Estimates, from a fitted model

For each compound: ML-estimated band gap [eV]; ML-estimated Debye temperature [kelvin]; ML-estimated atomic volume Ω [Å³/atom]; ML-estimated incompressibility [gigapascals]
Mg4BeGe3Se9Cl4, 2.46, 220, 25.0, 28.6
Sc0.2Tb1.8O3, 4.86, 410, 14.93, 151
CsLa2RbSe4, 3.11, 190, 34.8, 33.0
MoSn0.05W0.95S4, 1.96, 280, 17.93, 54
LiAg3TiS4, 2.07, 210, 21.7, 41.0
Ca3Se3Br0.06Cl0.94O8, 4.73, 330, 15.88, 48.1
K3In3Ge7Se20, 2.20, 180, 28.0, 22.5
GdBiS3, 1.06, 230, 23.6, 60
NdCdMo2O8, 3.52, 320, 14.18, 95
Be2Bi4B2S11, 1.78, 230, 20.9, 36.8
Ba0.75Sr0.25ZrTe3, 0.45, 180, 33.3, 39.4
Ag2Sn0.2Si0.8S3 (Cc, no. 9), 2.30, 210, 21.6, 52
Ba3YAuS6, 2.07, 230, 26.4, 50
Li2Cu2Ge4H4S13, 2.35, 290, 19.26, 34.5
ZnMnWO6, 2.25, 420, 10.75, 160
AgIn0.65Bi0.35Se2, 0.85, 170, 24.3, 54
Li3AlP1.95As0.05, 2.56, 560, 16.28, 49.5
VFe(SeO4)2, 2.05, 360, 13.05, 51
CuAl0.05Ga0.95Te2, 1.32, 230, 26.9, 52
Ba3B1.95Sb0.05Se6, 2.42, 180, 28.7, 28.3
NaMgN, 2.19, 590, 13.60, 75
TbMn2S0.5O4.5, 3.25, 400, 13.04, 110
SrNb2P2O11 (Cm, no. 8), 3.43, 460, 13.49, 65
GaBiSeO6 (P312), 3.59, 410, 12.24, 145
K0.2Na0.8Br, 6.84, 200, 28.8, 19.0
Ta2Mn3Se3S5, 1.27, 220, 20.4, 44.5
ZnAs0.2P1.8, 1.83, 400, 20.0, 63
In2Bi3Se7F, 0.92, 180, 25.8, 46.2
Ca0.56Mg0.44Sc2O4, 5.70, 650, 11.59, 164
Nb2Al2SiO10, 4.45, 640, 11.77, 163
Ca0.9Ba0.1In2Se4, 2.15, 200, 27.6, 34.8
RbLiSe0.4S0.6, 3.47, 250, 24.8, 25.8